Estimates from a network trained on simulations for materials that may not exist (not calculations)

V3O (211) surface (Pmma) by ML-r²SCAN → surface energy 2.23 J/m2
AlAg3Ge3SiP6 (100) surface (Fmm2) by ML-r2SCAN+rVV10 → surface energy 1.05 J/m2
MoTeS6 (10-11) surface (R-3) by ML-r²SCAN → surface energy 0.11 J/m2
Ni5Co (P-3m1), (10-10) surface by ML-r²SCAN → surface energy 2.49 J/m2
Ge2Sc3O7 (0001) surface (R-3m) by ML-PBEsol → surface energy 0.05 J/m2
Hg3RbCs2Sb3 (1-10) surface (P-1) by ML-r²SCAN → surface energy 0.21 J/m2
AgY3Cl12F (110) surface (Cmmm) by ML-r2SCAN+rVV10 → surface energy 0.19 J/m2
Ru4Fe2N (0001) surface (P-3m1) by ML-r²SCAN → surface energy 1.91 J/m2
FeGaO3 (C2/c), (100) surface by ML-r²SCAN → surface energy 1.18 J/m2
UCrLuCsSe2 (001) surface (P4mm) by ML-r²SCAN → surface energy 0.22 J/m2
SnNi2Se3 (012) surface (P2_1) by ML-r²SCAN → surface energy 0.42 J/m2
Ni3IrO4 (Pm-3m), (111) surface by ML-r²SCAN → surface energy 1.17 J/m2